Predictions of a model fitted to DFT for materials that may not exist (not calculations)

Q: What does ML-DFT-r2SCAN give for the interface between Ir3In and a-HfSiO4 (remark: a learned potential made the glass)?
A: The unrelaxed work of separation is 0.61 J/m².

Task: estimate the ML-DFT-r2SCAN result for the interface between HfMn and a-HfO2, with 7 O/nm² at the interface (remark: a learned potential made the glass).
Answer: unrelaxed work of separation 3.54 J/m²

Task: estimate the ML-DFT-r2SCAN result for the interface between largely disordered RuY and a-ZrO2 (remark: a learned potential made the glass).
Answer: unrelaxed work of separation 4.61 J/m²

Q: What does ML-DFT-r2SCAN give for the interface between largely disordered Mg3Y and a-HfO2, with 2 O/nm² at the interface (remark: a learned potential made the glass)?
A: The unrelaxed work of separation is 3.19 J/m².

Q: What does ML-DFT-r2SCAN give for the interface between largely disordered NiPb and a-ZrO2, with 2 O/nm² at the interface (remark: a learned potential made the glass)?
A: The unrelaxed work of separation is 1.16 J/m².

Q: What does ML-DFT-r2SCAN give for the interface between HfIr and a-HfSiO4, with 2 O/nm² at the interface (remark: a learned potential made the glass)?
A: The unrelaxed work of separation is 2.70 J/m².

Task: estimate the ML-DFT-r2SCAN result for Sc3Au on amorphous ZrO2 (remark: a learned potential made the glass).
Answer: unrelaxed work of separation 4.51 J/m²

Q: What does ML-DFT-r2SCAN give for CaPt on amorphous HfO2 (remark: a learned potential made the glass)?
A: The unrelaxed work of separation is 2.38 J/m².